AlGa4Rh [I4/mcm, No. 140] / ML-r2SCAN / elastic constant (C44) 30 GPa
Cr8B11 [Imm2, No. 44] / ML-r2SCAN / elastic constant (C44) 215 GPa
Rh2NbTi3 [P4/mmm, No. 123] / ML-r2SCAN / elastic constant (C44) 62 GPa
AuPt3Ta8Hf4Ca2 [P-43m, No. 215] / ML-r2SCAN / elastic constant (C44) 65 GPa
ZnPt5Sc [P4/mmm, No. 123] / ML-r2SCAN / elastic constant (C44) 92 GPa
BSbMoPd [Fm-3, No. 202] / ML-r2SCAN / elastic constant (C44) 57 GPa
Pa4SrO10 [I4/mmm, No. 139] / ML-r2SCAN / elastic constant (C44) 71 GPa
Na2TiO7Se2ClF [P2_1, No. 4] / ML-r2SCAN / elastic constant (C44) 21 GPa
C17H12ClNO [P-1, No. 2] / ML-r²SCAN+rVV10 / elastic constant (C44) 6 GPa
GaAu6Sr2P [R-3m, No. 166] / ML-r2SCAN / elastic constant (C44) 18 GPa
C20H24AlN2O4 [P-1] / ML-r²SCAN+rVV10 / elastic constant (C44) 6 GPa
Y4Ti3Au [Pmm2] / ML-r2SCAN / elastic constant (C44) 34 GPa
Mg3Ga3Sn2Pt3 [Cmmm] / ML-r2SCAN / elastic constant (C44) 31 GPa
Ni2Ag4C [Fd-3m, No. 227] / ML-r2SCAN / elastic constant (C44) 40 GPa
GaAuRu4C2 [P-6m2, No. 187] / ML-r2SCAN / elastic constant (C44) 95 GPa
NaZrP2Se6 [P21] / ML-r²SCAN+rVV10 / elastic constant (C44) 11 GPa
FeMg2O3Br [P4/nmm, No. 129] / ML-r²SCAN+U+rVV10 / elastic constant (C44) 26 GPa
Y3NO6 [R-3, No. 148] / ML-r²SCAN+U / elastic constant (C44) 54 GPa
Ba3Ca2Ti5F30 [P1] / ML-r²SCAN+U / elastic constant (C44) 19 GPa
Mo3W2Si3 [I4/m, No. 87] / ML-r2SCAN / elastic constant (C44) 145 GPa
GaHg3O6 [R-3, No. 148] / ML-r²SCAN+U / elastic constant (C44) 24 GPa
GeMgCo4O12 [I-43m] / ML-r²SCAN+U / elastic constant (C44) 43 GPa
BiGaLa2 [Fm-3m, No. 225] / ML-r2SCAN / elastic constant (C44) 27 GPa
CuSmCaO3I [P-1, No. 2] / ML-r2SCAN / elastic constant (C44) 23 GPa